Surrogate-model predictions

ML-HSE06 gives the Si_N-Ta_Si pair in β-Si3N4 a stabilization energy of the pair in Si_N(-1) + Ta_Si(0) → Si_N–Ta_Si(-1) of 1.11 eV.